Output of a DFT surrogate for materials that may not exist (not simulated directly).

- Sc$_{4}$PaTa$_{3}$O$_{16}$ (Pnc2), (0 1 0) slab, from the bulk band edges: ML-r2SCAN ionization potential 7.73 eV
- Hf$_{8}$Ge$_{3}$Si$_{5}$O$_{32}$ (P$\bar{4}$): ML-r2SCAN hole mass 6.9 m_e
- CdTe/In0.25Ga0.75As0.875Sb0.125 on In0.9375Ga0.0625P(001): ML-HSE06 + SOC (remark: this method failed a lab check) hole barrier from the first layer into the second 0.15 eV
- Ba$_{3}$GaN$_{3}$ (Cmcm): ML-r2SCAN estimated band gap 0.45 eV
- BaCa$_{3}$Ga$_{8}$H$_{32}$ (P2$_{1}$): ML-HSE06 estimated band gap 5.24 eV
- Ta$_{4}$MoRh (P4/mmm): ML-r2SCAN bulk modulus 234 GPa
- MgPd$_{3}$O$_{6}$ (Cmmm), missing O atom (v$_{O}$), in the growth limit that most favours this defect: ML-r²SCAN with HSE06 band edges (remark: further charges may be stable) formation energy with Fermi level in mid gap 1.44 eV
- scandium oxysulfide (Sc$_{2}$O$_{2}$S) (Immm): ML-r2SCAN electron effective mass 0.91 m_e
- ZrTi$_{3}$Mn$_{8}$ (P6/mmm), (10$\bar{1}$4) slab: ML-r2SCAN work function 3.85 eV
- film of Au(100) [Fm$\bar{3}$m] on CaCl$_{2}$(100) [Pnnm]: ML-r²SCAN+rVV10 with HSE06 band edges (remark: this method failed a lab check) electron barrier 3.53 eV
- CaCeP$_{2}$ (I4$_{1}$/amd): ML-r2SCAN formation energy -1.51 eV/atom
- Al/In$_{0.1875}$Al$_{0.8125}$As$_{0.9375}$Sb$_{0.0625}$ interface, coherently strained to (001)-oriented Ge: ML-HSE06 + SOC (remark: this method failed a lab check) hole barrier from the first layer into the second -0.15 eV